Machine-learning estimates for materials that may not exist:

ML-r2SCAN predicts that cubic Ca1 In2 La1 [Fm$\bar{3}$m] has a Drude plasma energy ħΩ_p of 4.57 eV.